Approximate values from a learned model for possibly hypothetical materials (not simulated directly)

AgMnBrCl6 (C2, monoclinic) was studied in ML-r2SCAN+U+rVV10, where its enthalpy of formation equals -0.76 eV atom⁻¹.
Within ML-r2SCAN+U, ordered Sr0.5Ca1.5InAsO6 (P-1, triclinic) is found to have an enthalpy of formation of -2.44 eV atom⁻¹.
Pu3In9TcBr24Cl (Cm) was studied in ML-r2SCAN+rVV10, where its enthalpy of formation equals -1.15 eV atom⁻¹.
Fe2Mo2PtRh3 (C2/m, monoclinic) was studied in ML-r2SCAN meta-GGA, where its enthalpy of formation equals -0.17 eV atom⁻¹.